Learned estimates of DFT results for possibly hypothetical materials:

Compound; Functional; Free energy change per solute atom on segregation from the bulk to grain boundaries [eV]
boron in hexagonal close-packed cobalt at 550 K; ML-r²SCAN; -1.32
tellurium in hexagonal close-packed cobalt at 550 K; ML-r²SCAN; -0.77
barium in copper at 700 K; ML-r²SCAN; -2.29
thallium in gold at 800 K; ML-r²SCAN; -0.37
Y in Ir at 800 K; ML-r²SCAN; -1.45
H in Ir at 450 K; ML-r²SCAN; -0.60
Se in Ag at 400 K; ML-r²SCAN; -0.36
strontium in silver at 700 K; ML-r²SCAN; -0.87
cobalt in ruthenium at 450 K; ML-r²SCAN; -0.33
C in Al at 800 K; ML-r²SCAN; -0.45
selenium in rhodium at 600 K; ML-r²SCAN; -1.11
nickel in gold at 450 K; ML-r²SCAN; -0.15
nitrogen in cobalt at 600 K; ML-r²SCAN; -0.63
P in hcp Co at 900 K; ML-r²SCAN; -0.75
bismuth in silver at 750 K; ML-r²SCAN; -0.31
tungsten in aluminum at 800 K; ML-r²SCAN; -0.35
Hg in Al at 800 K; ML-r²SCAN; -0.42
niobium in molybdenum at 700 K; ML-r²SCAN; -0.12
Cl in Au at 800 K; ML-r²SCAN; -0.51
nitrogen in gold at 600 K; ML-r²SCAN; -0.33
thallium in molybdenum at 900 K; ML-r²SCAN; -1.31
mercury in tungsten at 850 K; ML-r²SCAN; -1.73
thallium in molybdenum at 550 K; ML-r²SCAN; -1.37
palladium in cobalt at 450 K; ML-r²SCAN; -0.32